Estimated by a model fitted to DFT

crystal, method, remark, ideal work of separation [J/m2]
LaCd(111) [Pm-3m]/NdCd(111) [Pm-3m], ML-estimated r2SCAN+rVV10, -, 2.46
Pm-3m YPd3(110) on R-3m Bi(0001), ML-estimated r2SCAN+rVV10, -, 1.82
NbRu(101) [P4/mmm]/Cr2AlC(10-10) [P63/mmc], ML-estimated r2SCAN+rVV10, -, 3.36
P4/mmm MnPd(110) on R-3m RbYS2(10-11), ML-estimated r2SCAN+rVV10, this method failed a lab check: work of separation, 0.77
PdSi(011) [Pnma]/BaGeO3(001) [P212121], ML-estimated r2SCAN+rVV10, this method failed a lab check: work of separation, 1.26
Ce(111) on Al2O3(01−12) (corundum structure), ML-estimated r2SCAN+rVV10, this method failed a lab check: a work of adhesion's change between two substrates, 1.6
P63/mmc AuSn(10-11) on Fm-3m Ac(111), ML-estimated r2SCAN+rVV10, -, 2.48
NbRh3(110) [Pm-3m]/YIr2(110) [Fd-3m], ML-estimated r2SCAN+rVV10, -, 5.39
Ho(10-10) [P63/mmc]/HfRu(100) [Pm-3m], ML-estimated r2SCAN+rVV10, -, 4.25
Ir3Ge7(110) [Im-3m]/Ti(10-10) [P63/mmc], ML-estimated r2SCAN+rVV10, -, 4.09
GdSb(100) [Fm-3m]/NaH(100) [Fm-3m], ML-estimated r2SCAN+rVV10, this method failed a lab check: work of separation, 0.64
Co2MnSn(100) [Fm-3m]/AgLaOS(102) [P4/nmm], ML-estimated r2SCAN+rVV10, this method failed a lab check: work of separation, 2.2